Estimated by a model fitted to DFT

| compound | method | remark | interface separation energy [J/m2] |
|---|---|---|---|
| cubic CoS2(100)/orthorhombic Ba3GeO(010) stack | estimated r²SCAN+rVV10 | this method failed a lab check: work of separation | 1.18 |